Estimated by a model fitted to DFT

| crystal | theory | remark | work of separation W_sep [J/m2] |
|---|---|---|---|
| tetragonal Pd4Se(100) grown on orthorhombic TiSi(001) | ML-estimated r²SCAN+rVV10 | - | 4 |
| R-3m Bi4Se3(0001) on P6/mmm ZrB2(0001) | ML-estimated r²SCAN+rVV10 | - | 3.1 |
| I41md TaP(103) on P63/mmc NiSb(10-10) | ML-estimated r²SCAN+rVV10 | - | 1.4 |
| Pna21 CdP2(100) on Fm-3m CaO(100) | ML-estimated r²SCAN+rVV10 | - | 0.6 |
| delafossite CuCrO2(1-102) grown on tetragonal AgGaSe2(101) | ML-estimated r²SCAN+rVV10 | - | 1 |
| rhombohedral LaCuO3(10-14) grown on antiperovskite Sr3BiN(110) | ML-estimated r²SCAN+rVV10 | this method failed a lab check: work of separation | 1.9 |
| face-centered cubic Ni(100) grown on TaN(11-20) [P-6m2] | ML-estimated r²SCAN+rVV10 | - | 4.1 |
| α-Ti2Se(100) grown on tetragonal Fe2B(001) | ML-estimated r²SCAN+rVV10 | - | 4.1 |
| P6222 NbGe2(10-10) on Fm-3m Cu(110) | ML-estimated r²SCAN+rVV10 | - | 2.8 |
| hexagonal TaSi2(0001) grown on cubic SrF2(110) | ML-estimated r²SCAN+rVV10 | this method failed a lab check: work of separation | 1 |
| rhombohedral PdCoO2(0001) grown on tetragonal AcOCl(001) | ML-estimated r²SCAN+rVV10 | this method failed a lab check: work of separation | 1.2 |
| F-43m AlAs(110) on F-43m GaN(110) | ML-estimated r²SCAN+rVV10 | - | 1.8 |
| P63/mmc TaS2(0001) on Pm-3m SrTl(110) | ML-estimated r²SCAN+rVV10 | - | 1.6 |
| CuZn(110)/Ca-terminated CaSnO3(010) (orthorhombic perovskite structure) interface | ML-estimated r²SCAN+rVV10 | this method failed a lab check: a work of adhesion's change between two substrates | 1 |
| tetragonal Zr3Te(110) grown on cubic SrMg(110) | ML-estimated r²SCAN+rVV10 | - | 1.9 |
| I4/mmm TiGa3(001) on Pm-3m YZn(100) | ML-estimated r²SCAN+rVV10 | - | 2.7 |
| hexagonal Ru7B3(0001) grown on cubic LaRu2(100) | ML-estimated r²SCAN+rVV10 | - | 4.2 |
| cubic SrZrO3(110) grown on cubic PtP2(110) | ML-estimated r²SCAN+rVV10 | - | 1.4 |
| tetragonal CuInS2(101) grown on cubic AlAs(110) | ML-estimated r²SCAN+rVV10 | - | 0.9 |
| rock-salt GdSb(100) grown on orthorhombic V3B4(001) | ML-estimated r²SCAN+rVV10 | - | 2.8 |
| cubic TaN(100) grown on cubic NaBr(100) | ML-estimated r²SCAN+rVV10 | this method failed a lab check: work of separation | 0.4 |
| cubic RhSi(111) grown on cubic BAs(111)A | ML-estimated r²SCAN+rVV10 | this method failed a lab check: work of separation | 3.4 |
| Fm-3m ScS(100) on P63/mmc NiSb(10-10) | ML-estimated r²SCAN+rVV10 | - | 1 |
| Pb(001) on W2C(111) (ζ-Fe2N structure) | ML-estimated r²SCAN+rVV10 | this method has passed no lab check, and failed one on pairs that react | 2 |
| cubic V3Sn(111) grown on AlB2-type ThNi2(0001) | ML-estimated r²SCAN+rVV10 | - | 5.1 |
| orthorhombic TiGe2(010) grown on tetragonal Cs2HgO2(101) | ML-estimated r²SCAN+rVV10 | this method failed a lab check: work of separation | 0.4 |
| B2 TiRe(100) grown on rhombohedral BaSnF6(01-12) | ML-estimated r²SCAN+rVV10 | this method failed a lab check: work of separation | 2.6 |
| P213 PdGa(111) on Fm-3m Cu(111) | ML-estimated r²SCAN+rVV10 | - | 2.8 |
| I4/m Nb5Te4(110) on C2/m Pt3Si(11-1) | ML-estimated r²SCAN+rVV10 | - | 1.7 |
| Al(111)/MoO2(100) (tugarinovite structure) interface | ML-estimated r²SCAN+rVV10 | this method has passed no lab check, and failed one on pairs that react | 2 |
| orthorhombic HfSi(001) grown on α-W(111) | ML-estimated r²SCAN+rVV10 | - | 3.9 |
| Fm-3m BaO(100) on Pm-3m TlCl(100) | ML-estimated r²SCAN+rVV10 | - | 0.4 |